ML-r2SCAN gives crystalline W3Al/amorphous ZrO2 (remark: a learned potential made the glass; this method failed a lab check) an effective work function of 3.93 eV.
ML-r2SCAN gives Ti3Si/amorphous HfSiO4, interfacial oxygen 4.5 nm⁻² (remark: a learned potential made the glass; this method failed a lab check) an effective work function of 4.12 eV.
ML-r2SCAN predicts that crystalline MoVN2/amorphous ZrO2, interfacial oxygen 7 nm⁻² (remark: a learned potential made the glass; this method failed a lab check) has an effective work function of 5.32 eV.
ML-r2SCAN predicts that crystalline HfMoC2 on amorphous HfO2 with 2 O/nm² between them (remark: a learned potential made the glass; this method failed a lab check) has an effective work function of 4.22 eV.